crystal  space group  functional  remark  highest zone-center phonon frequency [cm-1]
ThBr3Cl  C2/m, monoclinic  ML-r2SCAN+rVV10  without LO-TO splitting  247
calcium aluminum carbide (CaAlC2)  R-3m, rhombohedral  ML-r2SCAN  without LO-TO splitting  1248
CoNi9Zn2 intermetallic  Pm-3n, cubic  ML-r2SCAN  without LO-TO splitting  301
vanadium molybdenum oxide (V4Mo5O25)  I-4, tetragonal  ML-r2SCAN+U  without LO-TO splitting  1055
KRbSeBr6  I4/m, tetragonal  ML-r2SCAN+rVV10  without LO-TO splitting  204
Rb7Li6InPb8O16  R3, rhombohedral  ML-r2SCAN  without LO-TO splitting  661
ordered In0.25Al0.75P  Ccce, orthorhombic  ML-r2SCANh  without LO-TO splitting  455
potassium metaplumbate  Cmc2_1, orthorhombic  ML-r2SCAN  without LO-TO splitting  592
Rh6ZnAl5 intermetallic  Cmmm, orthorhombic  ML-r2SCAN  without LO-TO splitting  370
PdCu intermetallic  Pm-3m, cubic  ML-r2SCAN  without LO-TO splitting  212
calcium tin oxide (Ca3Sn2O7)  Cmc2_1, orthorhombic  ML-r2SCANh  without LO-TO splitting  730
Mn(TiF4)F  P4/n, tetragonal  ML-r2SCAN  without LO-TO splitting  592
silver hafnium sulfide (Ag4HfS4)  I-42m, tetragonal  ML-r2SCAN+rVV10  without LO-TO splitting  389
Fe6Sb2Te3O21  C2, monoclinic  ML-r2SCAN+U  without LO-TO splitting  770
Cs4Rb6Zn15Si5P20  C222  ML-r2SCAN  without LO-TO splitting  477
magnesium barium oxide (MgBa2O3)  Pnma, orthorhombic  ML-r2SCAN  without LO-TO splitting  570
yttrium silver bismuth sulfide (Y2Ag3BiS6)  F-43m, cubic  ML-r2SCAN+rVV10  without LO-TO splitting  294
rubidium hexafluorotitanate(IV)  P-3m1, trigonal  ML-r2SCAN  without LO-TO splitting  609
Ti2Tc3Ge4O18  P-1, triclinic  ML-r2SCANh  without LO-TO splitting  849
Tl6MgI2Br6  Fm-3m, cubic  ML-r2SCAN+rVV10  without LO-TO splitting  210
K3AlGe2O7  C2/c, monoclinic  ML-r2SCAN  without LO-TO splitting  921
Mg3Te2I2  Pmn21  ML-r2SCAN+rVV10  without LO-TO splitting  311
NaAl3Co4O12  Im-3  ML-r2SCAN+U  without LO-TO splitting  752
CaSnAs2S6O  P-1  ML-r2SCAN  without LO-TO splitting  630
potassium bismuth selenide (KBiSe2)  C2/c, monoclinic  ML-r2SCAN+rVV10  without LO-TO splitting  171
Zr4Nb4P3C2N3  Cm, monoclinic  ML-r2SCAN  without LO-TO splitting  658
calcium yttrium gallium sulfide (CaYGa3S7)  P2_1, monoclinic  ML-r2SCAN  without LO-TO splitting  412
barium calcium tungsten oxide  P6_3mc, hexagonal  ML-r2SCAN  without LO-TO splitting  844
hafnium zirconium vanadium germanide (HfZrVGe4)  P4/nmm, tetragonal  ML-r2SCAN  without LO-TO splitting  286
Sr5Si2N6  C2/c, monoclinic  ML-r2SCAN  without LO-TO splitting  857
scandium digermanide  Cmmm, orthorhombic  ML-r2SCAN  without LO-TO splitting  269
sodium iron molybdenum oxide (NaFe2Mo3O12)  P-1, triclinic  ML-r2SCAN+U+rVV10  without LO-TO splitting  968